Estimates for ideal, clean interfaces

Task: estimate the estimated r²SCAN+rVV10 result for the Fm-3m KI(100)/Fm-3m RbF(100) interface.
Answer: work of separation 0.19 J/m^2

Q: What does estimated r²SCAN+rVV10 give for the Fm-3m Cu(100)/Fm-3m PbF2(111) interface (remark: this method failed a lab check: work of separation)?
A: The work of separation is 0.68 J/m^2.

Q: What does estimated r²SCAN+rVV10 give for the P4_2/mnm RuO2(100)/P2_1/m TaSe3(001) interface?
A: The work of separation is 0.4 J/m^2.

Task: estimate the estimated r²SCAN+rVV10 result for the Fm-3m TaN(100)/Pm-3m ScAl3(100) interface.
Answer: work of separation 2.21 J/m^2

Q: What does estimated r²SCAN+rVV10 give for the Pbcn Mo2C(101)/Fm-3m ThN(111) interface?
A: The work of separation is 3.79 J/m^2.

Task: estimate the estimated r²SCAN+rVV10 result for the C2/m As2Te3(001)/Cmm2 V2MoO8(010) interface.
Answer: work of separation 0.62 J/m^2

Q: What does estimated r²SCAN+rVV10 give for the Pnma Pd3B(001)/P-42_1c Pd4S(100) interface?
A: The work of separation is 3.19 J/m^2.

Q: What does estimated r²SCAN+rVV10 give for the Pmc2_1 AlGaN2(010) [wurtzite (10-10)]/P2_1/c Pb2O3(10-1) interface?
A: The work of separation is 1.45 J/m^2.

Q: What does estimated r²SCAN+rVV10 give for LaAlO3(10−14) (rhombohedral perovskite structure) with a V(110) overlayer (remark: this method failed a lab check: a work of adhesion's change between two substrates)?
A: The work of separation is 2.37 J/m^2.

Task: estimate the estimated r²SCAN+rVV10 result for C(111) (diamond structure) with a Pt(111) overlayer (remark: this method failed its lab check).
Answer: work of separation 2.05 J/m^2

Q: What does estimated r²SCAN+rVV10 give for the P6_3/mmc Pt2Si3(10-10)/Cmme Pb2OClF(010) interface (remark: this method failed a lab check: work of separation)?
A: The work of separation is 0.43 J/m^2.

Q: What does estimated r²SCAN+rVV10 give for Ni(001) on Zr-ended SrZrO3(010) (orthorhombic perovskite structure) (remark: this method failed a lab check: a work of adhesion's change between two substrates)?
A: The work of separation is 1.75 J/m^2.

Q: What does estimated r²SCAN+rVV10 give for the Fm-3m HfN(100)/Fm-3m YH2(111) interface?
A: The work of separation is 1.73 J/m^2.

Task: estimate the estimated r²SCAN+rVV10 result for the Pnnm NiSb2(010)/Fm-3m YH2(111) interface.
Answer: work of separation 1.38 J/m^2

Task: estimate the estimated r²SCAN+rVV10 result for P6/mmm YCo5(0001) on Pm-3m TmAu(111).
Answer: work of separation 3.79 J/m^2

Task: estimate the estimated r²SCAN+rVV10 result for C-terminated WC(0001) (tungsten carbide structure) with a Bi(0001) overlayer (remark: this method has passed no lab check, and failed one on pairs that react).
Answer: work of separation 1.54 J/m^2

Q: What does estimated r²SCAN+rVV10 give for the Pm-3n V3Si(110)/Fddd Ag2SeO4(011) interface (remark: this method failed a lab check: work of separation)?
A: The work of separation is 5.1 J/m^2.

Task: estimate the estimated r²SCAN+rVV10 result for the I-43m Li3NbO4(100)/Cmcm SnSe(010) interface.
Answer: work of separation 0.44 J/m^2

Q: What does estimated r²SCAN+rVV10 give for the P4/mmm CoPt(100)/P6_422 TaSi2(10-11) interface?
A: The work of separation is 4.62 J/m^2.

Q: What does estimated r²SCAN+rVV10 give for the P6_3/mmc MoTe2(0001)/F-43m CdSe(110) interface?
A: The work of separation is 0.26 J/m^2.

Q: What does estimated r²SCAN+rVV10 give for Im-3m Na(100) on Pnma GaO2H(100) (remark: this method failed a lab check: work of separation)?
A: The work of separation is 0.63 J/m^2.

Task: estimate the estimated r²SCAN+rVV10 result for the P6_3/mmc SrAgP(10-10)/Pmn2_1 Cu2CdSiSe4(010) interface.
Answer: work of separation 0.54 J/m^2

Q: What does estimated r²SCAN+rVV10 give for the Fm-3m PaN(111)/Fm-3m Al(111) interface?
A: The work of separation is 3.02 J/m^2.

Q: What does estimated r²SCAN+rVV10 give for Im-3m Ta(110) on R-3m CaGa2As2(11-20) (remark: this method failed a lab check: work of separation)?
A: The work of separation is 2.62 J/m^2.